Tl(0001) on top of YTaO4(010) by ML-r2SCAN+rVV10 (remark: this method failed a lab check) → work of separation 0.4 J/m²
Hf(0001) on top of Y2SiO5(−111) by ML-r2SCAN+rVV10 (remark: this method failed a lab check) → work of separation 1.7 J/m²
CuPd(110) on top of MgTiO3(0001) by ML-r2SCAN+rVV10 (remark: this method failed a lab check) → work of separation 1.0 J/m²
TiN(001) on top of LaScO3(010) by ML-r2SCAN+rVV10 (remark: this method failed a lab check) → work of separation 1.7 J/m²